Estimates, from a fitted model

compound | ML-estimated highest optical phonon frequency [cm⁻¹]
Ca2LiPO6 | 1087
CeSeI | 187
RbNiPdF6 | 577
SnNF | 753
ZnH4Pb2Br2O4 | 2632
Cs3Sc2H6F15 | 1791
Ba2GaNiF9 | 575
BiGa3(NO3)4 | 1314